trigonal Ba2PF (P31), fluorine vacancy (VF) by ML-DD-RSH-CAM (remark: further charges may be stable) → (0/−1) level relative to the valence band maximum 2.18 eV
orthorhombic Ba2Sn (Pnma), sodium substituting for barium (NaBa) by ML-r2SCAN with HSE06 band edges (remark: further charges may be stable) → (0/−1) level relative to the valence band maximum 0.00 eV
trigonal Li3GdSb2 (P-3m1), lithium vacancy (VLi) by ML-r2SCAN with HSE06 band edges (remark: further charges may be stable) → (0/−1) level relative to the valence band maximum 0.00 eV
NaErS2 (R-3m), Mn on Er's site by ML-r2SCAN with HSE06 band edges (remark: further charges may be stable; 4f levels left out) → (0/−1) level relative to the valence band maximum 1.38 eV
tetragonal Mg2Zn3SeS4 (I-4m2), ruthenium substituting for magnesium (RuMg) by ML-HSE06 (remark: further charges may be stable) → (0/−1) level relative to the valence band maximum 2.85 eV
orthorhombic GdBO2Se (Cmc21), beryllium substituting for boron (BeB) by ML-r2SCAN with HSE06 band edges (remark: further charges may be stable) → (0/−1) level relative to the valence band maximum 0.21 eV
rhombohedral Rb3Ag3P2 (R-3m), phosphorus self-interstitial (P_i) by ML-r2SCAN+rVV10 with HSE06 band edges (remark: further charges may be stable) → (0/−1) level relative to the valence band maximum 1.20 eV
cubic TiSiO4 (F-43m), niobium substituting for titanium (NbTi) by ML-HSE06 (remark: further charges may be stable) → (0/−1) level relative to the valence band maximum 5.63 eV
orthorhombic MgCdTe2 (Pmc21), cobalt substituting for magnesium (CoMg) by ML-r2SCAN+rVV10 with HSE06 band edges (remark: further charges may be stable) → (0/−1) level relative to the valence band maximum 1.94 eV
monoclinic Ga2Se3 (Cc), antimony substituting for selenium (SbSe) by ML-r2SCAN+rVV10 with HSE06 band edges (remark: further charges may be stable) → (0/−1) level relative to the valence band maximum 0.80 eV
orthorhombic perovskite SrHfO3 (Pnma), vanadium substituting for hafnium by ML-r2SCAN with HSE06 band edges (remark: further charges may be stable) → (0/−1) level relative to the valence band maximum 3.25 eV
hexagonal BaRbSb (P63/mmc), antimony self-interstitial (Sb_i) by ML-r2SCAN+rVV10 with HSE06 band edges (remark: further charges may be stable) → (0/−1) level relative to the valence band maximum 0.57 eV
monoclinic MgTa2Ir3Sb3 (Cc), carbon substituting for antimony (CSb) by ML-r2SCAN with HSE06 band edges (remark: further charges may be stable) → (0/−1) level relative to the valence band maximum 0.53 eV
orthorhombic Cs7SbTe2 (Immm), antisite antimony on the cesium sublattice (SbCs) by ML-DD-RSH-CAM (remark: further charges may be stable) → (0/−1) level relative to the valence band maximum 1.65 eV
monoclinic Zn2Si2AsP3 (C2), carbon substituting for phosphorus (CP) by ML-DD-RSH-CAM (remark: further charges may be stable) → (0/−1) level relative to the valence band maximum 0.02 eV
Y2Si2O7 (C2/m), C on O's site by ML-r2SCAN with HSE06 band edges (remark: further charges may be stable) → (0/−1) level relative to the valence band maximum 3.60 eV
BaZn(CO3)F2 (P63/m), Cr on Zn's site by ML-r2SCAN with HSE06 band edges (remark: further charges may be stable) → (0/−1) level relative to the valence band maximum 6.47 eV
monoclinic BiMgVO5 (P21/c), nitrogen substituting for oxygen (N_O) by ML-HSE06 (remark: further charges may be stable) → (0/−1) level relative to the valence band maximum 1.66 eV
hexagonal Gd(SH)3 (P63/m), antisite hydrogen on the sulfur sublattice (HS) by ML-DD-RSH-CAM (remark: further charges may be stable) → (0/−1) level relative to the valence band maximum 2.79 eV
orthorhombic BaTeS3 (Pnma), chlorine substituting for sulfur (ClS) by ML-r2SCAN+rVV10 with HSE06 band edges (remark: further charges may be stable) → (0/−1) level relative to the valence band maximum 1.64 eV
rhombohedral Sb3TeS2 (R32), phosphorus substituting for sulfur (PS) by ML-r2SCAN+rVV10 with HSE06 band edges (remark: further charges may be stable) → (0/−1) level relative to the valence band maximum 0.00 eV
orthorhombic Nb2AsS10 (P21212), arsenic vacancy (VAs) by ML-r2SCAN+rVV10 with HSE06 band edges (remark: further charges may be stable) → (0/−1) level relative to the valence band maximum 0.97 eV
monoclinic BaZn2(AsO4)2 (P21/c), lithium substituting for zinc (LiZn) by ML-HSE06 (remark: further charges may be stable) → (0/−1) level relative to the valence band maximum 1.02 eV
triclinic C24H32N2O4 (P-1), oxygen self-interstitial (O_i) by ML-r2SCAN+rVV10 with HSE06 band edges (remark: further charges may be stable) → (0/−1) level relative to the valence band maximum 2.83 eV
TaAu3Te4 (P-43m, cubic), Dy-on-Au substitution by ML-r2SCAN+rVV10 with HSE06 band edges (remark: further charges may be stable; 4f levels left out) → (0/−1) level relative to the valence band maximum 1.34 eV
Ba2SiS4 (Pnma), S vacancy by ML-r2SCAN with HSE06 band edges (remark: further charges may be stable) → (0/−1) level relative to the valence band maximum 3.50 eV
Sr4GeSi3O8(OH)8 (C2), Ge vacancy by ML-r2SCAN with HSE06 band edges (remark: further charges may be stable) → (0/−1) level relative to the valence band maximum 2.58 eV
monoclinic Sc15Ta16SbO64 (C2), antisite oxygen on the antimony sublattice (OSb) by ML-HSE06 (remark: further charges may be stable) → (0/−1) level relative to the valence band maximum 1.14 eV
cubic Y3Cu3Sb4 (I-43d), silicon substituting for antimony (SiSb) by ML-r2SCAN with HSE06 band edges (remark: further charges may be stable) → (0/−1) level relative to the valence band maximum 0.00 eV
CdAlSbTe (R3m), C on Sb's site by ML-r2SCAN+rVV10 with HSE06 band edges (remark: further charges may be stable) → (0/−1) level relative to the valence band maximum 0.03 eV
cubic Ba2TaB2IrO9 (Fm-3m), tungsten substituting for tantalum (WTa) by ML-r2SCAN with HSE06 band edges (remark: further charges may be stable) → (0/−1) level relative to the valence band maximum 2.81 eV
monoclinic MgSiO3 (P21/c), oxygen vacancy (VO) by ML-HSE06 (remark: further charges may be stable) → (0/−1) level relative to the valence band maximum 6.77 eV